Machine-learning estimates, not calculations

formula & theory & remark & ideal work of separation [J/m^2] \\
\hline
orthorhombic ZrTe$_5$(010) on top of rhombohedral RbLuSe$_2$(0001) & estimated r²SCAN+rVV10 & this method failed a lab check: work of separation & 0.4 \\
hexagonal BaAg$_5$(0001) on top of NiAs-type RhTe(10$\bar{1}$0) & estimated r²SCAN+rVV10 & - & 1.2 \\
orthorhombic VB(010) on top of tetragonal CoGa$_3$(001) & estimated r²SCAN+rVV10 & - & 4.1 \\
cubic PbTe(100) on top of trirutile MgSb$_2$O$_6$(100) & estimated r²SCAN+rVV10 & - & 0.7 \\
palmierite-type Ba$_3$V$_2$O$_8$(0001) on top of polar orthorhombic ZrO$_2$(210) & estimated r²SCAN+rVV10 & - & 1 \\
orthorhombic Rb$_2$S$_3$(010) on top of tetragonal SrWO$_4$(001) & estimated r²SCAN+rVV10 & - & 0.5 \\
CsCl-type YbPd(110) on top of γ-Ni(110) & estimated r²SCAN+rVV10 & - & 3.3 \\
hexagonal Ru(0001) on top of cubic Li$_2$Se(111) & estimated r²SCAN+rVV10 & this method failed a lab check: work of separation & 1.1 \\
Pm-3m FeCo(110) on Pnma YCuS2(101) & estimated r²SCAN+rVV10 & this method failed a lab check: work of separation & 1.8 \\
hexagonal Nb$_3$Te$_4$(10$\bar{1}$0) on top of cubic C(100) & estimated r²SCAN+rVV10 & this method failed a lab check: work of separation & 1.8 \\
orthorhombic IrSi(010) on top of cubic Ag$_2$MoO$_4$(111) & estimated r²SCAN+rVV10 & this method failed a lab check: work of separation & 1.5 \\
monoclinic MnPS$_3$(001) on top of orthorhombic OsP$_2$(010) & estimated r²SCAN+rVV10 & - & 0.4 \\
orthorhombic PtGe(001) on top of tetragonal MoB(001) & estimated r²SCAN+rVV10 & - & 2.6 \\
tetragonal GeO$_2$(110) on top of rhombohedral BaTiF$_6$(11$\bar{2}$0) & estimated r²SCAN+rVV10 & - & 1 \\
hexagonal NiSb(10$\bar{1}$1) on top of cubic GaAs(100) & estimated r²SCAN+rVV10 & this method failed a lab check: work of separation & 1.7 \\
orthorhombic WTe$_2$(001) on top of orthorhombic HfSi$_2$(010) & estimated r²SCAN+rVV10 & - & 1.3 \\
Fm-3m Au(111) on R-3m Th3N4(0001) & estimated r²SCAN+rVV10 & this method failed a lab check: work of separation & 1.4 \\
orthorhombic Ir$_2$Si(001) on top of hexagonal YSi$_2$(10$\bar{1}$0) & estimated r²SCAN+rVV10 & - & 4 \\
CoAl(110)/diamond-type C(111) stack & estimated r²SCAN+rVV10 & this method failed its lab check & 1.8 \\
monoclinic SrAl$_4$O$_7$(100) on top of tetragonal MgF$_2$(101) & estimated r²SCAN+rVV10 & - & 0.9 \\
monoclinic Pt$_6$Si$_5$(001) on top of trigonal Pr$_2$O$_2$Se(0001) & estimated r²SCAN+rVV10 & this method failed a lab check: work of separation & 1.5 \\
Pm-3m HfRu(111) on R-3m Bi2Te3(0001) & estimated r²SCAN+rVV10 & this method failed a lab check: work of separation & 2.3 \\
InSe(0001) (P$\bar{6}$m2) on top of tetragonal Ba$_2$OTe(001) & estimated r²SCAN+rVV10 & - & 0.3 \\
P6/mmm LaCu2(10-11) on I4/mmm BaO2(110) & estimated r²SCAN+rVV10 & this method failed a lab check: work of separation & 0.8 \\
orthorhombic HfSi$_2$(001) on top of α-Co$_2$Si(001) & estimated r²SCAN+rVV10 & - & 3.8 \\
Pmc21 InGaN2(010) [wurtzite (10-10)] on R-3m CuAlO2(11-20) & estimated r²SCAN+rVV10 & - & 1.4 \\
orthorhombic Pd$_7$Se$_4$(010) on top of orthorhombic Ag$_2$BaSnS$_4$(010) & estimated r²SCAN+rVV10 & this method failed a lab check: work of separation & 1 \\
face-centered cubic Rh(100) on top of tetragonal Pt$_2$Si(101) & estimated r²SCAN+rVV10 & - & 3.6 \\
Y(0001)/B-terminated VB$_2$(0001) stack & estimated r²SCAN+rVV10 & this method has passed no lab check, and failed one on pairs that react & 4.7 \\
D03 LaMg$_3$(110) on top of TaN(11$\bar{2}$0) (P$\bar{6}$m2) & estimated r²SCAN+rVV10 & - & 3.1 \\
orthorhombic Ru$_5$Si$_3$(110) on top of rhombohedral Ni$_3$S$_2$(01$\bar{1}$2) & estimated r²SCAN+rVV10 & - & 3.7 \\
rhombohedral HgIn(01$\bar{1}$2) on top of tetragonal MoO$_2$(001) & estimated r²SCAN+rVV10 & - & 1.2 \\